Learned estimates of DFT results for materials that may not exist (not first-principles results):

ML-r2SCAN run on Au1 Pd1 Pt4 (#123) finished: universal elastic anisotropy index = 0.79
ML-r2SCAN run on Y3Sc3Ir2PdRh (Cmmm) finished: universal elastic anisotropy index = 0.44
ML-r2SCAN run on Sr2BAs2I (P21/m) finished: universal elastic anisotropy index = 1.17
ML-r2SCAN run on As2 Li1 S6 Yb1 (#2) finished: universal elastic anisotropy index = 1.20